Estimates, from a fitted model

# ML-estimated bandgap [electron volts]; ML-estimated mean atomic volume [Å³]; ML-estimated T_m [kelvin]
Sn0.99Pt0.01O2 (P42/mnm) 3.69, 11.83, 2242
ZnAs$_{3}$O$_{8}$ 4.20, 11.88, 1108
LaTl$_{0.024}$Cu$_{0.376}$Te$_{2}$ (No. 57) 0.65, 30.3, 1547
SrBiSe$_{1.98}$S$_{0.02}$F 0.77, 24.9, 1241
SnZr0.46Ti0.54Se3 0.72, 24.8, 1151
KSn$_{0.4}$Ge$_{0.6}$Br$_{3}$ 2.48, 34.2, 568
Cs$_{2}$MgGeS$_{4}$ 3.60, 30.9, 1135
ReAg2Br6 1.74, 27.4, 710